Machine-learning estimates, not calculations

compound & functional & remark & ideal work of separation (W_sep) [J/m²] \\
\hline
I4/m Zr5Te4(100) on F-43m InSb(110) & surrogate r²SCAN+rVV10 & this method failed a lab check: work of separation & 0.45 \\
Fm3̄m CdF₂(111) covered by R3̄ CaPtF₆(011̄2) & surrogate r²SCAN+rVV10 & - & 0.57 \\
Pa3̄ RuS₂(100) covered by Fd3̄m Si(100) & surrogate r²SCAN+rVV10 & - & 1.83 \\
Fm3̄m Pt(100) covered by Cmcm ZrGe₂(010) & surrogate r²SCAN+rVV10 & - & 4.48 \\
F4̄3m BeS(110) covered by Fm3̄m Au(100) & surrogate r²SCAN+rVV10 & this method failed a lab check: work of separation & 0.75 \\
Pnnm CuSe₂(010) covered by Pm3̄n W(100) & surrogate r²SCAN+rVV10 & - & 3.46 \\
Pnnm FeP₂(101) covered by Cmme Pb₂OClF(010) & surrogate r²SCAN+rVV10 & - & 0.7 \\
I4₁/a CaWO₄(001) covered by Cmc2₁ Ca₃Ti₂O₇(110) & surrogate r²SCAN+rVV10 & - & 0.99 \\
Fm3̄m ZrC(100) covered by P4₁32 Mo₃Al₂C(100) & surrogate r²SCAN+rVV10 & - & 3.19 \\
Pbcn CaNb₂O₆(100) covered by Pa3̄ CuS₂(110) & surrogate r²SCAN+rVV10 & this method failed a lab check: work of separation & 0.56 \\
I4̄3d Y₂C₃(100) covered by Cmcm LaRh(001) & surrogate r²SCAN+rVV10 & - & 2.14 \\
Fm3̄m SrTe(100) covered by Pnma SrNbO₃(100) & surrogate r²SCAN+rVV10 & this method failed a lab check: work of separation & 0.64 \\
P2₁3 PtAl(110) covered by Fm3̄m Rh(100) & surrogate r²SCAN+rVV10 & - & 4.18 \\
P63/mmc Ti2AlN(0001) on P63mc CdBr2(0001) & surrogate r²SCAN+rVV10 & this method failed a lab check: work of separation & 1.56 \\
P41212 Ti5Si4(001) on P4/nmm SrHCl(001) & surrogate r²SCAN+rVV10 & this method failed a lab check: work of separation & 0.52 \\
R3̄c Al₂O₃(0001) covered by Fm3̄m ThO₂(111) & surrogate r²SCAN+rVV10 & - & 1.56 \\